Estimates, from a fitted model

For each compound: ML-estimated fundamental gap [eV]; ML-estimated point of fusion [kelvin]; ML-estimated polycrystalline bulk modulus [GPa]; ML-estimated Hill shear modulus [GPa]
cubic Sc2HgO4 (#227) is 3.43 1900 160 52
Ag8Cs2S9Si2 is 2.45 1100 35.5 12
Li7Cd2O6 is 3.97 1400 84 50
Ba3BiS4Cl is 2.19 1500 37.3 20
GdGeBiTe4 is 0.39 1100 34.5 19
Fe3Sb2O4F4 is 2.17 1100 68 32
orthorhombic Tb2TlCuSe4 (#63) is 1.43 1500 52 26
HgO0.2Cl0.8 (I4/mmm) is 2.69 600 30.8 9
rhombohedral Ge0.4Sn0.6Sb6Te10 (#166) is 0.34 810 34.3 18
aluminium orthovanadate is 3.34 1500 120 68
Cs3Al3SnGe8S23 is 3.08 1100 25.5 15
orthorhombic Na2SiS3 (#44) is 3.74 990 27.3 12
SrZrAs2O8 is 4.67 1600 60 38
LaF2.9Cl0.1 is 8.39 1600 94 38
cubic KRb2VBr6 (#225) is 2.06 840 15.0 6.7
SrLiPS0.75Se3.25 is 2.68 1100 30.5 16